compound & symmetry & system & theory & remark & result \\
\hline
ScSn$_{2}$ contact on AlAs(110) & - & - & ML-r²SCAN & - & interface energy 0.3 J/m² \\
K$_{2}$Ba$_{4}$SbAsO$_{2}$ & Cmcm, no. 63 & - & ML-r2SCAN+rVV10 & - & formation energy -1.7 eV per atom \\
Rb$_{2}$V$_{4}$O$_{9}$ & P4$_{2}$/m, no. 84 & - & ML-r2SCAN+U & - & formation energy -2.5 eV per atom \\
a-SiO$_{2}$/GdO_x/a-HfO$_{2}$ (3.6×10¹⁴ Gd atoms/cm² in the interlayer) & - & - & ML-r²SCAN & a learned potential made the glass; this method failed a lab check; the HfO2 is largely crystalline & threshold shift -0.45 V \\
Sr$_{5}$Ca$_{5}$Mg$_{10}$O$_{26}$ & P4/m, no. 83 & temp. 300 K & ML-r2SCAN+U & - & isotopically pure lattice thermal conductivity 4 W/(m K) \\
BaHf(BO$_{3}$)$_{2}$ & R-3c, no. 167 & Al$_\text{Hf}$ defect, optimal growth conditions for forming the defect & ML-r2SCAN with HSE06 band edges & further charges may be stable & formation energy with Fermi level in mid gap -0.2 eV \\
AgCu$_{2}$PSe$_{4}$ & I-42m, no. 121 & Ni$_\text{Cu}$ defect & ML-r2SCAN with HSE06 band edges & further charges may be stable & transition level above valence band (0/-1) 1.2 eV \\
Ga$_{3}$VO$_{7}$(11-20) (R3m) contacted by hexagonal NbN(10-10) & - & - & ML-r2SCAN+rVV10 with HSE06 band edges & this method failed a lab check & electron barrier 1.5 eV \\
non-crystalline Si$_{87}$N$_{9}$O$_{4}$ (mass density 2.511 g cm⁻³) & - & - & ML-r2SCAN+rVV10 & a learned potential made the glass & formation energy -0.1 eV/atom \\
SrPbGaTaO$_{6}$ & R3, no. 146 & - & ML-r²SCAN & - & mean electron effective mass 1.0 electron masses \\
orthorhombic Rb₂NaTeSe₂Cl & Amm2, orthorhombic & - & ML-DD-RSH-CAM with spin-orbit coupling & - & estimated band gap 2.7 eV \\
non-crystalline 71WO$_{3}$·16CaO·13SiO$_{2}$ & - & - & ML-r2SCAN+rVV10 & a learned potential made the glass & density 5.0 g/cm³ \\